Machine-learning estimates, not calculations

When Fd-3m Ge(110) on Pnma SrZrO3(001) is calculated with estimated r2SCAN+rVV10, the work of separation is 1.35 J/m².